{"formula": "MgZnBe4N4", "sg": "P2/m", "xc": "ML-r²SCAN", "predicted E_gap [eV]": 3.50}
{"formula": "CdIn₄As₄Se", "sg": "R3m, #160", "xc": "ML-r²SCAN", "predicted E_gap [eV]": 0.11}
{"formula": "amorphous Mg₀.₈₆In₀.₁₄O₁.₀₇", "xc": "ML-r²SCAN+rVV10", "remark": "a learned potential made the glass", "E_form [eV/atom]": -2.61}
{"formula": "La₂Y₂O₅(O₂)", "sg": "C2/m, #12", "xc": "ML-r²SCAN", "predicted E_gap [eV]": 4.03}
{"formula": "MgSnSbP", "sg": "Cc", "xc": "ML-HSEsol", "predicted E_gap [eV]": 1.28}
{"formula": "Li₄Mo₅O₁₇(210) surface", "sg": "Pnma, #62", "xc": "ML-r²SCAN+U+rVV10", "ionisation energy [eV]": 7.92}
{"formula": "SrZnGa4O8", "sg": "Imm2", "case": "(110) surface", "xc": "ML-r²SCAN", "γ_surf [J/m²]": 1.27}
{"formula": "CuS₂–GaAs(001) interface", "xc": "ML-r²SCAN", "interface energy per unit area [J/m²]": -0.01}